Estimates, from a fitted model

Here, TbNd2CrIn2O9 has an ML-estimated static dielectric constant of 21.2.

The ML-estimated relative permittivity of Rb2NiTe2F12 is 5.4 at ambient temperature.

# ML-estimated static dielectric constant of Sr5Ta3.6Nb0.4O15: 41.1

The ML-estimated static dielectric constant of KV2O5 is on the order of 7.1.

# room-temperature ML-estimated static permittivity for LiH3C4Cl4O4 (P-1)
value = '4.0'

Nominal ML-estimated dielectric constant of Na0.25Cs0.75F: 9.0